Machine-learning estimates, not calculations

* wurtzite GaN (P63mc), Re on Ga's site next to Y on Ga's site: ML-estimated HSE06 binding energy evaluated at mid-gap 0.2 eV
* zircon-type HfSiO4, nearest-neighbour pair of Ba on the Hf sublattice and substitutional Zn on the Si site: ML-predicted HSE06 binding energy (positive if they attract) (Fermi level at the conduction band's bottom) -1.36 eV
* diamond cubic Si (Fd-3m), As occupying one Si site with substitutional Ag on the Si site as its nearest neighbour: estimated HSE06 binding energy in the neutral charge state 1.42 eV
* monoclinic HfO2, nearest-neighbor pair of a lanthanum atom occupying a hafnium site and a beryllium atom occupying a hafnium site: ML-predicted HSE06 charge-conserving binding energy for Be_Hf(0) + La_Hf(0) → Be_Hf–La_Hf(0) 1.95 eV
* 4H-SiC, N interstitial beside a Ga atom occupying a Si site: ML-estimated HSE06 binding energy with the Fermi level at the valence band's top 1.15 eV
* α-Al2O3, Li on Al's site next to interstitial H: ML-HSE06 binding energy of the complex formed via Li_Al(-2) + H_i(-1) → Li_Al–H_i(-3) -0.65 eV
* zinc-blende SiGe, S on the Si site beside P at a Si site, an ordered alloy: ML-estimated HSE06 energy released by the reaction P_Si(+1) + S_Si(0) → P_Si–S_Si(+1) 0.26 eV
* HfZrO4 (Pc), first-neighbour pair formed by P substituting for O and W at a site normally held by Hf, an ordered alloy: estimated HSE06 energy released by the reaction P_O(+1) + W_Hf(+2) → P_O–W_Hf(+3) 0.72 eV
* rutile TiO2, nearest-neighbour pair of the Si-on-Ti substitution and Al at a site normally held by Ti: surrogate HSE06 binding energy with the Fermi level at the host's own trapped hole's level 0.26 eV
* β-Ga2O3, O interstitial beside a Li interstitial: ML-estimated HSE06 complex binding energy with E_F at mid-gap 0.31 eV
* monoclinic ZrO2, fluorine at an oxygen site paired with a nitrogen atom at an interstitial site: ML-estimated HSE06 energy lowering upon pairing, F_O(+1) + N_i(+1) → F_O–N_i(+2) -0.05 eV
* wurtzite AlN (P63mc), Sn replacing an Al atom next to a H_i interstitial: surrogate HSE06 binding energy for all-neutral constituents 3.39 eV
* cubic Y2O3, complex of W substituting for Y and an extra, interstitial C atom: ML-predicted HSE06 energy gain upon W_Y(+1) + C_i(-2) → W_Y–C_i(-1) 2.28 eV
* diamond, Pt on C's site next to Se on C's site: surrogate HSE06 binding energy (positive if they attract) (between neutral defects) 4.68 eV
* InGaZnO4 (P2/m), Na substituting for Zn beside Li at a Zn site, an ordered alloy: ML-predicted HSE06 binding energy with pair and constituents neutral 0.53 eV
* zinc-blende GaAs, first-neighbour pair formed by a single Be atom replacing Ga and substitutional Y on the Ga site: estimated HSE06 charge-neutral pair binding energy 0.13 eV